1. InSiTe (space group R-3m), Sn on Te's site: ML-r2SCAN+rVV10 with HSE06 band edges (remark: further charges may be stable) (-1/0) CTL above the VBM 0.30 eV